A fitted model's guesses for materials that may not exist (not simulated directly):

Task: estimate the ML-DFT-r2SCAN result for the (001) surface of KPr2NpO6 (space group P21/c) (from the bulk band edges) (remark: 4f levels left out).
Answer: ionization energy 2.77 eV

Task: estimate the ML-r²SCAN+rVV10 result for amorphous Ge36Te18Se46 (remark: a learned potential made the glass).
Answer: density 4.65 g/cm³

Task: estimate the ML-r²SCAN+rVV10 result for CsPd2Sb (space group Pmmn).
Answer: bulk modulus 33.1 GPa

Task: estimate the ML model of a dielectric-dependent hybrid+SOC result for the LaScO3/PbSnO3 interface (substrate: PbHfO3(001)) (remark: this method failed a lab check).
Answer: electron barrier from the first layer into the second -2.54 eV

Q: What does ML-r²SCAN+rVV10 give for amorphous Si58Te42 oxynitride with 34% N (remark: a learned potential made the glass)?
A: The Young's modulus is 78 GPa.

Task: estimate the ML-DFT-r2SCAN result for MnPd6Bi (space group Fm-3m).
Answer: shear modulus 47.9 GPa

Task: estimate the ML-DFT-r2SCAN result for the crystalline Hf3Zr/amorphous ZrO2 interface, interfacial oxygen 7 nm⁻² (remark: a learned potential made the glass).
Answer: unrelaxed work of separation 3.19 J/m²

Q: What does ML-r²SCAN with HSE06 band edges give for a substitutional Se impurity at the N site in ordered Sc0.25Ga0.75N (space group Cm) (remark: further charges may be stable)?
A: The transition level above valence band (+1/0) is 3.28 eV.